# Neural-network predictions for known or invented materials (not calculations)

When La2Ag7 (space group Cmcm) is calculated with ML-r²SCAN, the daylight transmittance of a 10 nm film is 35.7 %.

We ran ML-r²SCAN+U on FeNO₁₄P₄ (space group #1) and found that its ΔE to next VB (same spin) is 0.017 eV.

When Cu₃Fe₂ (space group #63) is calculated with ML-r²SCAN, the current spin polarisation P is 68 %.

When AuMg (space group #44) is calculated with ML-r²SCAN, the abs. cross section per particle volume (small sphere in water, 400–700 nm) is 15.6 μm²/μm³.

When Sc3Se4 (space group P6322) is calculated with ML-r²SCAN+rVV10, the position of the reflectivity dip is 687 nm.

We ran ML-r²SCAN on MnPt₇ (space group #225) and found that its elastic tensor component C11 is 316 GPa.

When SrBaPd (space group Cmcm) is calculated with ML-r²SCAN+rVV10, the intensity reflection coefficient at 550 nm is 43.1 %.

When Al₄CNi₃Sr₂ (space group #115) is calculated with ML-r²SCAN, the imaginary part of the interband dielectric function at 3 eV is 8.0.

When Ga₃La₈NSe₄ (space group #166) is calculated with ML-r²SCAN+rVV10, the elastic tensor component C44 is 43.3 GPa.

When AuLaPtSi₂ (space group #119) is calculated with ML-r²SCAN, the product of resistivity and electron mean free path along the most favourable axis is 11.2 ×10⁻¹⁶ Ω m².

We ran ML-r²SCAN on Cu₂₀Hf₄₀Ir₂Zn₃ (space group #70) and found that its imaginary part of the interband dielectric function at 1 eV is 42.8.

We ran ML-r²SCAN on Mg2AgGa (space group P63/mmc) and found that its elastic tensor component C33 is 96 GPa.